formula & method & remark & modulus of elasticity [GPa] \\
\hline
amorphous As24Sr16Si8Te52 & ML-r2SCAN+rVV10 & a learned potential made the glass & 21.7 \\